ML-r2SCAN+rVV10 gives the interface between W(110) and MgF<sub>2</sub>(100) (remark: this method failed a lab check) an effective work of adhesion min(W<sub>sep</sub>, 2γ_metal) of 0.61 J/m2.
ML-r2SCAN+rVV10 gives CuZn(110) on NiSi(210) (MnP structure) (remark: this method failed a lab check) an effective work of adhesion min(W<sub>sep</sub>, 2γ_metal) of 2.81 J/m2.
ML-r2SCAN+rVV10 predicts that Hf(0001) on CaF2(110) (fluorite structure) (remark: this method failed a lab check) has an effective work of adhesion min(W<sub>sep</sub>, 2γ_metal) of 0.85 J/m2.
ML-r2SCAN+rVV10 gives the interface between CuZn(110) and SrO-terminated SrTiO<sub>3</sub>(001) (remark: this method failed a lab check) an effective work of adhesion min(W<sub>sep</sub>, 2γ_metal) of 0.81 J/m2.
ML-r2SCAN+rVV10 predicts that the interface between Cd(0001) and Nb<sub>2</sub>C(01−11) (remark: this method failed a lab check) has an effective work of adhesion min(W<sub>sep</sub>, 2γ_metal) of 0.92 J/m2.
ML-r2SCAN+rVV10 predicts that the interface between Ir(111) and ScPO<sub>4</sub>(100) (remark: this method failed a lab check) has an effective work of adhesion min(W<sub>sep</sub>, 2γ_metal) of 0.77 J/m2.
ML-r2SCAN+rVV10 predicts that the interface between Fe(110) and ZnO(10−10) (remark: this method failed a lab check) has an effective work of adhesion min(W<sub>sep</sub>, 2γ_metal) of 2.16 J/m2.
ML-r2SCAN+rVV10 gives the interface between Cu(111) and O-terminated PdCoO<sub>2</sub>(0001) (remark: this method failed a lab check) an effective work of adhesion min(W<sub>sep</sub>, 2γ_metal) of 2.87 J/m2.
ML-r2SCAN+rVV10 gives the interface between NiAl(110) and LaPO<sub>4</sub>(001) (remark: this method failed a lab check) an effective work of adhesion min(W<sub>sep</sub>, 2γ_metal) of 0.70 J/m2.
ML-r2SCAN+rVV10 predicts that Cr(110) on MoO2(100) (tugarinovite structure) (remark: this method failed a lab check) has an effective work of adhesion min(W<sub>sep</sub>, 2γ_metal) of 2.77 J/m2.
ML-r2SCAN+rVV10 gives the interface between Li(110) and LaGaO<sub>3</sub>(120) (remark: this method failed a lab check) an effective work of adhesion min(W<sub>sep</sub>, 2γ_metal) of 1.12 J/m2.
ML-r2SCAN+rVV10 predicts that the interface between TiN(001) and B-terminated NbB<sub>2</sub>(0001) (remark: this method failed a lab check) has an effective work of adhesion min(W<sub>sep</sub>, 2γ_metal) of 2.17 J/m2.
ML-r2SCAN+rVV10 predicts that Nb(110) on C-ended W2C(110) (ζ-Fe2N structure) (remark: this method failed a lab check) has an effective work of adhesion min(W<sub>sep</sub>, 2γ_metal) of 4.43 J/m2.
ML-r2SCAN+rVV10 predicts that the interface between Tl(0001) and YTaO<sub>4</sub>(−111) (remark: this method failed a lab check) has an effective work of adhesion min(W<sub>sep</sub>, 2γ_metal) of 0.415 J/m2.
ML-r2SCAN+rVV10 predicts that the interface between Co(0001) and Ta<sub>2</sub>C(01−12) (remark: this method failed a lab check) has an effective work of adhesion min(W<sub>sep</sub>, 2γ_metal) of 4.02 J/m2.
ML-r2SCAN+rVV10 gives the interface between Mg(0001) and W-terminated W<sub>2</sub>B(001) (remark: this method failed a lab check) an effective work of adhesion min(W<sub>sep</sub>, 2γ_metal) of 1.35 J/m2.
ML-r2SCAN+rVV10 gives the interface between W(110) and InTaO<sub>4</sub>(−111) (remark: this method failed a lab check) an effective work of adhesion min(W<sub>sep</sub>, 2γ_metal) of 2.25 J/m2.
ML-r2SCAN+rVV10 gives CuPd(110) on TaC(001) (rock salt structure) (remark: this method failed a lab check) an effective work of adhesion min(W<sub>sep</sub>, 2γ_metal) of 2.93 J/m2.
ML-r2SCAN+rVV10 gives Ba(110) on Zr-ended Zr2SnC(0001) (211 MAX structure) (remark: this method failed a lab check) an effective work of adhesion min(W<sub>sep</sub>, 2γ_metal) of 0.80 J/m2.
ML-r2SCAN+rVV10 predicts that the interface between Ti(0001) and V-terminated VB<sub>2</sub>(0001) (remark: this method failed a lab check) has an effective work of adhesion min(W<sub>sep</sub>, 2γ_metal) of 5.0 J/m2.
ML-r2SCAN+rVV10 predicts that the interface between Tl(0001) and MoSi-terminated Mo<sub>3</sub>Si(001) (remark: this method failed a lab check) has an effective work of adhesion min(W<sub>sep</sub>, 2γ_metal) of 0.93 J/m2.
ML-r2SCAN+rVV10 gives the interface between V(110) and TaSi<sub>2</sub>(0001) (remark: this method failed a lab check) an effective work of adhesion min(W<sub>sep</sub>, 2γ_metal) of 5.3 J/m2.
ML-r2SCAN+rVV10 predicts that the interface between Rh(111) and S-terminated Ti<sub>2</sub>SC(0001) (remark: this method failed a lab check) has an effective work of adhesion min(W<sub>sep</sub>, 2γ_metal) of 2.37 J/m2.
ML-r2SCAN+rVV10 gives the interface between Ag(111) and Mo<sub>2</sub>N(001) (remark: this method failed a lab check) an effective work of adhesion min(W<sub>sep</sub>, 2γ_metal) of 2.26 J/m2.
ML-r2SCAN+rVV10 predicts that the interface between V(110) and Cu<sub>2</sub>O(111) (remark: this method failed a lab check) has an effective work of adhesion min(W<sub>sep</sub>, 2γ_metal) of 3.59 J/m2.
ML-r2SCAN+rVV10 predicts that the interface between CoAl(110) and LaAlO<sub>3</sub>(11−20) (remark: this method failed a lab check) has an effective work of adhesion min(W<sub>sep</sub>, 2γ_metal) of 1.36 J/m2.
ML-r2SCAN+rVV10 predicts that the interface between TiAl(101) and MoSi<sub>2</sub>(001) (remark: this method failed a lab check) has an effective work of adhesion min(W<sub>sep</sub>, 2γ_metal) of 3.61 J/m2.
ML-r2SCAN+rVV10 predicts that the interface between Ru(0001) and Sr<sub>2</sub>TiO<sub>4</sub>(001) (remark: this method failed a lab check) has an effective work of adhesion min(W<sub>sep</sub>, 2γ_metal) of 1.08 J/m2.
ML-r2SCAN+rVV10 predicts that the interface between Co(0001) and Mg<sub>2</sub>SiO<sub>4</sub>(100) (remark: this method failed a lab check) has an effective work of adhesion min(W<sub>sep</sub>, 2γ_metal) of 1.03 J/m2.
ML-r2SCAN+rVV10 predicts that the interface between Pd(111) and ε-TaN-type TaN(10−11) (remark: this method failed a lab check) has an effective work of adhesion min(W<sub>sep</sub>, 2γ_metal) of 3.74 J/m2.
ML-r2SCAN+rVV10 predicts that the interface between CuAu(101) and Sr-terminated SrHfO<sub>3</sub>(010) (remark: this method failed a lab check) has an effective work of adhesion min(W<sub>sep</sub>, 2γ_metal) of 0.91 J/m2.
ML-r2SCAN+rVV10 gives the interface between Cu(001) and α-silicon nitride-type Si<sub>3</sub>N<sub>4</sub>(10−10) (remark: this method failed a lab check) an effective work of adhesion min(W<sub>sep</sub>, 2γ_metal) of 2.06 J/m2.